A fitted model's guesses for possibly hypothetical materials (not calculations)

Crystal	Symmetry	System	Theory	Result
InMg₂SbN₄	Pc	T/K = 300	ML-DFT-r2SCAN	isotopically pure lattice thermal conductivity 40 W/(m K)
ZnHgS₂	R3m	-	ML-r2SCAN+rVV10	mean lattice thermal conductivity with one isotope of each element at 300 K by the Boltzmann equation in r2SCAN 1.69 W/(m K)
SrBaSiP₂	P6̄2c	-	ML-DFT-r2SCAN	mean lattice thermal conductivity with one isotope of each element at 300 K by the Boltzmann equation in r2SCAN 2.99 W/(m K)
Tl2PdP4Se6S2	Cm	-	ML-r2SCAN+rVV10	mean lattice thermal conductivity with one isotope of each element at 300 K by the Boltzmann equation in r2SCAN 0.38 W/(m K)
Fr₃Rb₆Po₂MoAs₅	Cm	temperature: 300	ML-r2SCAN+rVV10	mean lattice thermal conductivity with one isotope of each element at 300 K by the Boltzmann equation in r2SCAN 0.261 W/(m K)
Tb₂PdS₂O₁₄Te₂	P1̄	T/K = 300	ML-DFT-r2SCAN	isotopically pure lattice thermal conductivity 1.82 W/(m K)
CaRb₂Ge₄Te₄As₂Se₃	P2₁2₁2₁	temperature: 300	ML-r2SCAN+rVV10	mean lattice thermal conductivity with one isotope of each element at 300 K by the Boltzmann equation in r2SCAN 0.36 W/(m K)
Cs₃BAs₂	C2/c	T/K = 300	ML-r2SCAN+rVV10	isotopically pure lattice thermal conductivity 0.44 W/(m K)
Ca2Nb2O7	Pna21	at 300 K	ML-DFT-r2SCAN	isotopically pure lattice thermal conductivity 2.30 W/(m K)
ScTlIn8S14	P-3	at 300 K	ML-r2SCAN+rVV10	isotopically pure lattice thermal conductivity 0.73 W/(m K)
SnSr₆O₈	Fm3̄m	T/K = 300	ML-DFT-r2SCAN	isotopically pure lattice thermal conductivity 5.2 W/(m K)
Y₂Ba₂O₅	Ima2	T/K = 300	ML-DFT-r2SCAN	isotopically pure lattice thermal conductivity 2.50 W/(m K)
Hf₃MgLa₂Ba₂O₁₂	P1	-	ML-DFT-r2SCAN	mean lattice thermal conductivity with one isotope of each element at 300 K by the Boltzmann equation in r2SCAN 2.38 W/(m K)
Ag2MgSiS4	I-4	-	ML-r2SCAN+rVV10	mean lattice thermal conductivity with one isotope of each element at 300 K by the Boltzmann equation in r2SCAN 0.66 W/(m K)
TiZnK₂Se₄	I4̄2m	-	ML-r2SCAN+rVV10	mean lattice thermal conductivity with one isotope of each element at 300 K by the Boltzmann equation in r2SCAN 1.36 W/(m K)
Cu₂CdBe₃SrSe₆	P1̄	T/K = 300	ML-DFT-r2SCAN	isotopically pure lattice thermal conductivity 1.19 W/(m K)
Ag₂In₂ScHO₆	Pnma	T/K = 300	ML-DFT-r2SCAN	isotopically pure lattice thermal conductivity 4.0 W/(m K)
SnLa₂O₅	Pnma	T/K = 300	ML-r2SCAN+rVV10	isotopically pure lattice thermal conductivity 4.4 W/(m K)
BiSr₄LiNaAsTe₂	Pmmn	-	ML-r2SCAN+rVV10	mean lattice thermal conductivity with one isotope of each element at 300 K by the Boltzmann equation in r2SCAN 2.14 W/(m K)
In₄Zn₃Sc₃Rb₃Te₈S₁₁	C2/m	temperature: 300	ML-DFT-r2SCAN	mean lattice thermal conductivity with one isotope of each element at 300 K by the Boltzmann equation in r2SCAN 0.82 W/(m K)
VSn₂O₆	Pnma	T/K = 300	ML-r2SCAN+U	isotopically pure lattice thermal conductivity 10.4 W/(m K)
Nd₂BaO₄	Pnma	T/K = 300	ML-DFT-r2SCAN	isotopically pure lattice thermal conductivity 3.13 W/(m K)
α-beryllium nitride	-	T/K = 300	ML-DFT-r2SCAN	isotopically pure lattice thermal conductivity 44 W/(m K)
Sr4MgTe5	I4	-	ML-r2SCAN+rVV10	mean lattice thermal conductivity with one isotope of each element at 300 K by the Boltzmann equation in r2SCAN 2.73 W/(m K)
RbCuPdSe5	P21/m	at 300 K	ML-r2SCAN+rVV10	isotopically pure lattice thermal conductivity 0.93 W/(m K)
BaRb₂SiTe₄	P2₁2₁2₁	temperature: 300	ML-r2SCAN+rVV10	mean lattice thermal conductivity with one isotope of each element at 300 K by the Boltzmann equation in r2SCAN 0.33 W/(m K)
ZnSmCsSeS₂	Cmcm	-	ML-DFT-r2SCAN	mean lattice thermal conductivity with one isotope of each element at 300 K by the Boltzmann equation in r2SCAN 1.59 W/(m K)
N₃F	R3̄m	temperature: 300	ML-r2SCAN+rVV10	mean lattice thermal conductivity with one isotope of each element at 300 K by the Boltzmann equation in r2SCAN 1.81 W/(m K)
Sn₄Na₃KGe₃Si₃As₁₂	P1	-	ML-r2SCAN+rVV10	mean lattice thermal conductivity with one isotope of each element at 300 K by the Boltzmann equation in r2SCAN 0.81 W/(m K)
Mo₃Tl₂O₁₂	R3̄	T/K = 300	ML-r2SCAN+U	isotopically pure lattice thermal conductivity 0.85 W/(m K)
ErV2CoSe3O4	Pnma	at 300 K	ML-r2SCAN+U	isotopically pure lattice thermal conductivity 2.99 W/(m K)
WYSrRbO₆	P4₂/mmc	-	ML-DFT-r2SCAN	mean lattice thermal conductivity with one isotope of each element at 300 K by the Boltzmann equation in r2SCAN 3.3 W/(m K)